Values estimated by a neural network for materials that may not exist

With ML-r2SCAN+rVV10, we obtain for Ba2Au2Sn3 (#63) a shear modulus of 24 GPa.

With ML-r2SCAN, we obtain for W5As4 (#87) a shear modulus of 102 GPa.

Calculations on Ba8MnO2 (#12) with ML-r2SCAN+rVV10 yield a shear modulus of 5 GPa.

With ML-r2SCAN, we obtain for HfPtGa5 (P4/mmm) a shear modulus of 31 GPa.

Calculations on Cs4CdPdTe4 (#72) with ML-r2SCAN+rVV10 yield a shear modulus of 7 GPa.

Calculations on Ba12In3Ag9Pd4Pt2 (#47) with ML-r2SCAN yield a shear modulus of 15 GPa.

Calculations on Tl8In2Ru9O33 (#115) with ML-r2SCAN yield a shear modulus of 84 GPa.

With ML-r2SCAN+U, we obtain for LiZn2ScMn2O8 (#20) a shear modulus of 71 GPa.

Calculations on Sc3Mg12Zr (#123) with ML-r2SCAN yield a shear modulus of 27 GPa.

With ML-r2SCAN+rVV10, we obtain for Tl2TaNb2S6 (#155) a shear modulus of 33 GPa.

With ML-r2SCAN+rVV10, we obtain for Dion–Jacobson RbPrNb2O7 (#74) a shear modulus of 55 GPa.

With ML-r2SCAN, we obtain for SrCa3Al7B8Pd21 (#139) a shear modulus of 53 GPa.

Calculations on V2RhN2 (I4/mmm) with ML-r2SCAN yield a shear modulus of 154 GPa.

Calculations on Mg4Pd2Cu (#166) with ML-r2SCAN yield a shear modulus of 29 GPa.

Calculations on Mn6Co3Si9PtC (R3m) with ML-r2SCAN yield a shear modulus of 106 GPa.

Calculations on ZrTaCo (Fmmm) with ML-r2SCAN yield a shear modulus of 43 GPa.

With ML-r2SCAN+U, we obtain for Zr4BiO5 (#157) a shear modulus of 72 GPa.

With ML-r2SCAN, we obtain for TiNb2In2 (#166) a shear modulus of 44 GPa.

Calculations on Na3NiRh3O8 (R-3m) with ML-r2SCAN+U yield a shear modulus of 58 GPa.

Calculations on PtCu2Zn (#123) with ML-r2SCAN yield a shear modulus of 69 GPa.

With ML-r2SCAN+rVV10, we obtain for C8H12N12 (#14) a shear modulus of 7 GPa.

Calculations on C7H4N2F2 (P-1) with ML-r2SCAN+rVV10 yield a shear modulus of 6 GPa.

With ML-r2SCAN+rVV10, we obtain for Ba2Zn3(PO4)2(TeO3)2 (#14) a shear modulus of 31 GPa.

Calculations on Ca2OTe (#129) with ML-r2SCAN yield a shear modulus of 27 GPa.